Values estimated by a neural network for possibly hypothetical materials (not calculations):

When Ta2WSb (space group P4_2/mmc) is calculated with ML-r2SCAN+rVV10, the transverse acoustic velocity is 2.66 km/s.